Estimates, from a fitted model

For each compound: ML-estimated highest zone-center phonon frequency [cm^-1]; ML-estimated formation enthalpy [eV/atom]; ML-estimated Debye temperature Θ_D [kelvins]
K$_{2}$Ru(HO)$_{6}$ | 2900 -1.29 336
Ca$_{3}$TlC [Pm$\bar{3}$m, no. 221] | 330 -0.39 301
TiSi3Se3S5 | 620 -0.85 205
Cs2KMnSn6N6 | 680 -0.18 231
RbLi2BP2O8 | 1300 -2.67 475
Ca2O | 340 -2.14 337
NLi$_{4}$IO$_{4}$ | 1200 -1.31 313
Si$_{3}$Co$_{2}$O$_{8}$ | 1100 -2.56 583
C$_{2}$CsSi | 1500 -0.01 240
Li$_{5}$I$_{2}$N | 640 -0.93 256
TiYAl$_{3}$ | 340 -0.51 479
Rb$_{2}$AuC$_{2}$ | 1800 0.00 164
NiSe1.55O0.4 | 440 -0.44 274
Cr$_{2}$TiBr$_{4}$ | 320 -1.08 190
Cs$_{3}$Tl$_{2}$Au$_{2}$F$_{15}$ | 570 -1.94 153
KSi$_{2}$BS$_{6}$ | 790 -0.94 287
Ba$_{3}$Sc$_{6}$C$_{2}$O$_{14}$ | 1100 -3.33 446
Cs$_{2}$NaGd$_{0.98}$Cr$_{0.02}$Cl$_{6}$ | 270 -2.46 191
Co0.9Mn0.1PH3O4 | 2800 -1.51 434
Al2Zn2FeMoO9 | 900 -2.38 465
Rb0.9Cs0.1Br | 99 -2.02 133
Al$_{6}$C$_{3}$O$_{2}$ | 810 -1.22 799
Pr$_{2}$Ir$_{2}$S$_{7}$ | 380 -1.35 307
Mn0.8Pd0.2NaO4 | 890 -1.30 291